Q: What does ML-HSE06 with spin–orbit coupling give for In0.1875Al0.8125Sb/AlAs0.3125P0.0625Sb0.625 on InAs(110) (remark: this method failed a lab check)?
A: The band offset VBM(In0.1875Al0.8125Sb) − VBM(AlAs0.3125P0.0625Sb0.625) is 0.35 eV.

Q: What does ML-HSE06 with spin–orbit coupling give for the SiGe (9.375% Ge)/Si0.21875Ge0.6875Sn0.09375 heterojunction (substrate: Si0.75Ge0.25(001)) (remark: this method failed a lab check)?
A: The band offset VBM(Si0.90625Ge0.09375) − VBM(Si0.21875Ge0.6875Sn0.09375) is -0.88 eV.

Task: estimate the ML-HSE06 with spin–orbit coupling result for the In0.5Al0.0625Ga0.4375As/InAlAs (50% In) heterojunction (substrate: AlAs0.875Sb0.125(001)) (remark: this method failed a lab check).
Answer: band offset VBM(In0.5Al0.0625Ga0.4375As) − VBM(In0.5Al0.5As) 0.25 eV

Q: What does ML-HSE06 with spin–orbit coupling give for the AlAsP (37.5% P)/InAlP (56.25% In) heterojunction (substrate: In0.125Ga0.875As(001)) (remark: this method failed a lab check)?
A: The band offset VBM(AlAs0.625P0.375) − VBM(In0.5625Al0.4375P) is 0.09 eV.

Q: What does ML-HSE06 with spin–orbit coupling give for the In0.25Al0.1875Ga0.5625As/InAlAs (6.25% In) heterojunction (substrate: Si(001)) (remark: this method failed a lab check)?
A: The band offset VBM(In0.25Al0.1875Ga0.5625As) − VBM(In0.0625Al0.9375As) is 0.50 eV.

Task: estimate the ML-HSE06 with spin–orbit coupling result for the GaAsP (81.25% P)/AlGaAs (56.25% Al) heterojunction (substrate: ZnS0.8125Te0.1875(001)) (remark: this method failed a lab check).
Answer: band offset VBM(GaAs0.1875P0.8125) − VBM(Al0.5625Ga0.4375As) -0.16 eV

Task: estimate the ML-HSE06 with spin–orbit coupling result for the AlGaAs (31.25% Al)/In0.5Ga0.5As0.1875P0.8125 heterojunction (substrate: GaAs(110)) (remark: this method failed a lab check).
Answer: band offset VBM(Al0.3125Ga0.6875As) − VBM(In0.5Ga0.5As0.1875P0.8125) 0.14 eV

Q: What does ML-HSE06 with spin–orbit coupling give for Si0.3125Ge0.6875/Si0.75Ge0.25 on Ge(110) (remark: this method failed a lab check)?
A: The band offset VBM(Si0.3125Ge0.6875) − VBM(Si0.75Ge0.25) is 0.24 eV.

Q: What does ML-HSE06 with spin–orbit coupling give for the InSb/In0.125Ga0.875As0.0625Sb0.9375 heterojunction (substrate: Al0.1875Ga0.8125Sb(001)) (remark: this method failed a lab check)?
A: The band offset VBM(InSb) − VBM(In0.125Ga0.875As0.0625Sb0.9375) is 0.31 eV.

Task: estimate the ML-HSE06 with spin–orbit coupling result for In0.4375Ga0.5625P/Al0.6875Ga0.3125As on GaAs(110) (remark: this method failed a lab check).
Answer: band offset VBM(In0.4375Ga0.5625P) − VBM(Al0.6875Ga0.3125As) -0.09 eV

Q: What does ML-HSE06 with spin–orbit coupling give for the GaAs/Zn0.0625Mg0.9375S0.5Se0.5 heterojunction (substrate: GaAs(001)) (remark: this method failed a lab check)?
A: The band offset VBM(GaAs) − VBM(Zn0.0625Mg0.9375S0.5Se0.5) is 2.00 eV.

Q: What does ML-HSE06 with spin–orbit coupling give for the Si0.5625Ge0.34375Sn0.09375/SiGe (50% Ge) heterojunction (substrate: Si0.25Ge0.75(001)) (remark: this method failed a lab check)?
A: The band offset VBM(Si0.5625Ge0.34375Sn0.09375) − VBM(Si0.5Ge0.5) is 0.05 eV.